# Machine-learning estimates for possibly hypothetical materials (not first-principles results)

MoAl5 on top of BAs(110) by ML-r2SCAN -> interfacial energy σ 1.31 J m-2